Estimates, from a fitted model

For each compound: ML-estimated band gap E_g [electron-volts]; ML-estimated atomic volume Ω [Å^3]; ML-estimated formation energy [eV/atom]
cubic Ba0.06Ca1.94NiWO6 [Fm-3m]: 3.03, 11.6, -2.6
PrGeO: 0.84, 19.6, -2.3
NaDyS3: 2.39, 23, -1.6
K3TlSiF8: 6.15, 16.6, -3.1
Na2Zr2S2O11: 5.39, 13.2, -2.5
MnH4C6O6: 3.30, 11.0, -0.80
Pb0.97Sn0.03S: 0.40, 26, -0.50
Sc3Ta3Re4O26: 3.01, 15.8, -2.5
CdTeI: 2.03, 35, -0.45
Na2CdSiS4: 3.31, 23, -1.1
Sr0.4Pb0.6Se: 1.35, 30, -1.2
Gd2Mo0.98Cr0.02O6: 3.21, 13.2, -3.1
As0.2P0.8: 0.28, 20, -0.04
tetragonal Li2PbV4O12 [P4/nbm]: 2.46, 13.3, -2.3
Al2Se0.4O2.6: 5.23, 11.6, -3.2
Ni0.98Pd0.02Se: 0.11, 15.7, -0.39